Estimates, from a fitted model

# ML-estimated highest phonon frequency [cm-1]; ML-estimated heat of formation [eV/atom]; ML-estimated bulk modulus [GPa]
Zr0.9Tm0.1Br3.23: 273, -1.6, 14.3
V3S7F: 606, -1.0, 36.3
Y2Fe2O5: 666, -2.8, 135
Zr3H2O7: 1788, -3.1, 154
Cs2KAlF6 [Fm-3m, No. 225]: 562, -3.5, 35.8
AgLi2NaF6: 578, -2.3, 45.0
Na2TeI6: 182, -0.70, 14.1
Ti0.91Sn0.09O2: 835, -3.1, 203
Na3TaS4 [P-43m, No. 215]: 435, -1.3, 18.6
SrEu2CuO5: 598, -2.8, 120
Zn2InO7: 874, -1.1, 125
TiBiO4: 791, -2.3, 128
Nb0.5Hf0.5C0.87: 685, -0.9, 247
NdO6H9: 3746, -1.5, 43.5
ZrSb2Se7: 272, -0.59, 28.4
PdFeO2: 685, -1.1, 180
Na2PdN2: 854, -0.15, 57
VFeBi0.8Sm0.2RbO6: 892, -2.1, 63
Sn0.99B0.01O2: 810, -2.0, 212
Cl6Na2W: 348, -1.5, 17.8
Fe2Ir2O7: 728, -1.2, 252
ScFeO2: 616, -2.7, 148
NdGa2CoO6: 743, -2.4, 169
BaCaCoAs2O8 [P-1]: 920, -2.2, 68